Compound, Symmetry, Case, Theory, Remark, Result
bilayer Ca3AsSe4I, -, -, ML-r2SCAN+rVV10, this method failed a lab check, interlayer separation energy 0.259 J/m^2
Al0.8125In0.1875P/Ga0.0625Al0.9375P heterojunction grown on GaAs(001), -, -, ML-HSE06 with spin–orbit coupling, this method failed a lab check, valence band step from the second layer to the first layer 0.01 eV
ScZr2Bi, Cmcm, -, ML-DFT-r2SCAN, -, shear modulus of elasticity 37.3 GPa
Cd12V4AcB4SO5, #2, -, ML-r2SCAN+U, -, estimated bandgap 0.00 eV
Sb(0001) on an YB6(111) substrate, -, -, ML-r2SCAN+rVV10, this method failed a lab check, work of separation (WoS) 0.52 J/m^2
Pb0.5Ba0.5SnO3/Ba0.5Sr0.5Zr0.25Hf0.75O3 heterojunction grown on PrScO3(001), -, -, an ML model of a dielectric-dependent hybrid with spin–orbit coupling, this method failed a lab check, conduction band step from the first layer to the second layer 2.26 eV
PuCoAc2O8, #2, 300 K, ML-DFT-r2SCAN, -, lattice thermal conductivity without isotope scattering 3.8 W/(m K)
Au2Sn3NiErLa8, #99, -, ML-DFT-r2SCAN, -, Drude plasma frequency 2.30 eV
Sb, #166, isolated Mn impurity, ML-r2SCAN+rVV10, -, ΔH_sol (elemental solute reference) 0.63 eV
Ba2PbO4(001) (I4/mmm) covered by SrF2(111) (Fm-3m), -, -, ML-r2SCAN+rVV10, this method failed a lab check, work of interfacial separation 0.48 J/m^2
Cd2HgMgS4, #121, -, ML-DFT-HSE06, -, estimated bandgap 2.24 eV
A15 W, -, isolated La impurity, ML-DFT-r2SCAN, -, ΔH_sol (elemental solute reference) 5.23 eV
HfBa3GeS7, #5, -, ML-r2SCAN+rVV10, -, effective mass of holes 1.33 mₑ
(001) Sc6La4Te10P5 surface, #35, -, ML-r2SCAN+rVV10, -, surface energy per unit area 0.53 J/m^2
fcc Au, -, isolated Cu impurity, ML-DFT-r2SCAN, -, ΔH_sol (elemental solute reference) 0.02 eV
CrAuGeS3, #63, -, ML-DFT-r2SCAN, without LO-TO splitting, ω_max(Γ) 378 1/cm
ScPt on top of β-Ga2O3(001), -, -, ML-r2SCAN with HSE06 band edges, this method failed a lab check, n-type SBH -0.08 eV
largely disordered Mg electrode on a-SiO2, -, -, ML-DFT-r2SCAN, a learned potential made the glass; this method failed a lab check, effective work function 3.26 eV
Mn32ErDy3Si4, #63, -, ML-DFT-r2SCAN, -, Drude plasma frequency 1.17 eV
amorphous SiO2/HfO2 interface with 10.9×10¹⁴ molybdenum atoms per cm² added as an oxide layer, -, -, ML-DFT-r2SCAN, a learned potential made the glass; this method failed a lab check; the HfO2 is largely crystalline, change in threshold voltage -0.245 V
ZnNaSb3O9, #10, -, ML-DFT-HSE06, -, electronic part of the relative permittivity (εel) 3.59
Cd3Pt electrode on a-ZrO2, -, -, ML-DFT-r2SCAN, a learned potential made the glass; this method failed a lab check, effective work function 3.96 eV
NbAgO3, #14, -, ML-DFT-r2SCAN, -, effective mass of holes 4.6 mₑ
Ca0.5Pb0.5Zr0.75Sn0.25O3/BiInO3 heterojunction grown on PbSnO3(001), -, -, an ML model of a dielectric-dependent hybrid with spin–orbit coupling, this method failed a lab check, valence band step from the second layer to the first layer 0.05 eV